Machine-learning estimates, not calculations

| crystal | space group | system | theory | remark | result |
|---|---|---|---|---|---|
| gallium nitride | - | La_Ga–In_Ga pair | estimated DFT-HSE06 | shallow levels aren't counted | (0/+1) thermodynamic transition level above the valence band edge 0.21 eV |
| alpha-Al2O3 | R-3c | vacancy of O next to interstitial Cu | ML-DFT-HSE06 | - | E_b (V_O (q = -2) + Cu_i (q = -1) ⇌ (V_O-Cu_i) (q = -3), positive = bound) 2.46 eV |
| HZO | Pc | C_i–Ge_Hf pair, long-range-ordered alloy | estimated DFT-HSE06 | - | E_b (Ge_Hf (q = 0) + C_i (q = -2) ⇌ (Ge_Hf-C_i) (q = -2), positive = bound) 1.19 eV |
| MgO | Fm-3m | As on Mg's site next to N on O's site | estimated DFT-HSE06 | - | E_b (As_Mg (q = -1) + N_O (q = -1) ⇌ (As_Mg-N_O) (q = -2), positive = bound) 0.31 eV |
| monoclinic HfO2 | P21/c | S on O's site next to interstitial Be | ML-predicted DFT-HSE06 | - | E_b (E_F at midgap, positive = bound) 0.31 eV |
| 3C-silicon carbide | F-43m | Co_i–Sb_Si pair | surrogate DFT-HSE06 | shallow levels aren't counted | (+2/+3) thermodynamic transition level above the valence band edge 0.01 eV |
| lanthanum oxide | P-3m1 | Cl–vacancy pair moving on the O sublattice, hexagonal, q=-1 | surrogate DFT-r2SCAN | - | migration barrier 2.66 eV |
| bixbyite indium oxide | Ia-3 | Hf_In–Ba_In pair | ML-estimated DFT-HSE06 | shallow levels aren't counted | (0/+1) thermodynamic transition level above the valence band edge 0.51 eV |
| α-quartz SiO2 | P3221 | I on O's site next to Te on O's site | estimated DFT-HSE06 | shallow levels aren't counted | (+2/+3) thermodynamic transition level above the valence band edge 0.34 eV |
| Si | Fd-3m | Cr migration by the interstitial mechanism, diamond-cubic, charge 0 | surrogate DFT-HSE06 | - | migration barrier 0.98 eV |
| gallium arsenide | - | Na_i–V_Ga pair | estimated DFT-HSE06 | - | E_b (V_Ga (q = -1) + Na_i (q = +1) ⇌ (V_Ga-Na_i) (q = 0), positive = bound) 0.64 eV |
| C | Fd-3m | Bi on C's site next to Mg on C's site | ML-predicted DFT-HSE06 | shallow levels aren't counted | (0/+1) thermodynamic transition level above the valence band edge 2.99 eV |
| h-boron nitride | P6_3/mmc | Zr_B–Hf_B pair | ML-estimated DFT-HSE06 | - | E_b (Hf_B (q = 0) + Zr_B (q = 0) ⇌ (Hf_B-Zr_B) (q = 0), positive = bound) 1.79 eV |
| rutile germanium dioxide | P4_2/mnm | Li_Ge–C_Ge pair | surrogate DFT-HSE06 | - | E_b (neutral defects, positive = bound) 1.39 eV |
| aluminum arsenide | - | Ti_Al–Mn_Al pair | ML-predicted DFT-HSE06 | - | E_b (Mn_Al (q = -1) + Ti_Al (q = +1) ⇌ (Mn_Al-Ti_Al) (q = 0), positive = bound) 0.46 eV |
| monoclinic zirconia | - | V_O–Se_O pair | ML-predicted DFT-HSE06 | shallow levels aren't counted | (+2/+4) thermodynamic transition level below the conduction band edge 3.89 eV |
| monoclinic gallium oxide | - | W_Ga–S_O pair | estimated DFT-HSE06 | - | E_b (S_O (q = +4) + W_Ga (q = +3) ⇌ (S_O-W_Ga) (q = +7), positive = bound) -2.8 eV |
| 2H-tungsten disulfide | - | Ti_W–Sc_W pair | ML-DFT-HSE06 | - | E_b (Sc_W (q = -2) + Ti_W (q = -1) ⇌ (Sc_W-Ti_W) (q = -3), positive = bound) -0.84 eV |
| ZrSiO4 | I41/amd | Cu on Zr's site next to Ge on Si's site | ML-predicted DFT-HSE06 | shallow levels aren't counted | (-3/-2) thermodynamic transition level above the valence band edge 3.45 eV |
| CuAu-I ordered As2GaIn | - | V_In–Nb_Ga pair, long-range-ordered alloy | ML-estimated DFT-HSE06 | shallow levels aren't counted | (0/+1) thermodynamic transition level above the valence band edge 0.02 eV |
| cubic yttrium oxide | - | Li_Y–Ca_Y pair | estimated DFT-HSE06 | shallow levels aren't counted | (0/+1) thermodynamic transition level above the valence band edge 0.71 eV |
| zinc selenide | - | Ru diffusing interstitially, q=0 | ML-predicted DFT-r2SCAN | - | migration barrier 0.84 eV |
| rhombohedral lanthanum aluminate | - | Sr_La–C_O pair | ML-predicted DFT-HSE06 | - | E_b (C_O (q = +4) + Sr_La (q = -1) ⇌ (C_O-Sr_La) (q = +3), positive = bound) 0.8 eV |
| InGaZnO4 | P2/m | Be on Zn's site next to N on O's site, an ordered alloy | surrogate DFT-HSE06 | - | E_b (Be_Zn (q = 0) + N_O (q = -1) ⇌ (Be_Zn-N_O) (q = -1), positive = bound) -0.07 eV |
| c-boron arsenide | - | Te_As–As_B pair | ML-predicted DFT-HSE06 | - | E_b (As_B (q = 0) + Te_As (q = +1) ⇌ (As_B-Te_As) (q = +1), positive = bound) 0.33 eV |
| wurtzite AlN | P63mc | B on Al's site next to interstitial Cl | ML-estimated DFT-HSE06 | shallow levels aren't counted | (0/+1) thermodynamic transition level above the valence band edge 3.11 eV |
| gallium antimonide | - | As_Ga–Al_Ga pair | ML-predicted DFT-HSE06 | - | E_b (Al_Ga (q = 0) + As_Ga (q = 0) ⇌ (Al_Ga-As_Ga) (q = 0), positive = bound) 0.1 eV |
| cuprous oxide | Pn-3m | Ta_Cu–Ca_Cu pair | surrogate DFT-HSE06 | - | E_b (Ca_Cu (q = -1) + Ta_Cu (q = +1) ⇌ (Ca_Cu-Ta_Cu) (q = 0), positive = bound) 0.93 eV |
| HfSiO4 | I41/amd | Al on Si's site next to Cd on Si's site | estimated DFT-HSE06 | - | E_b (E_F at the CBM, positive = bound) -0.69 eV |
| cubic scandium oxide | - | Nb_Sc–F_O pair | ML-DFT-HSE06 | - | E_b (F_O (q = +1) + Nb_Sc (q = 0) ⇌ (F_O-Nb_Sc) (q = +1), positive = bound) 0.16 eV |
| zinc-blende GeSi | - | O_Ge–Ga_Si pair, long-range-ordered alloy | ML-predicted DFT-HSE06 | - | E_b (Ga_Si (q = -1) + O_Ge (q = +2) ⇌ (Ga_Si-O_Ge) (q = +1), positive = bound) 1.39 eV |
| indium phosphide | - | B_In–Al_In pair | estimated DFT-HSE06 | - | E_b (E_F at midgap, positive = bound) -0.11 eV |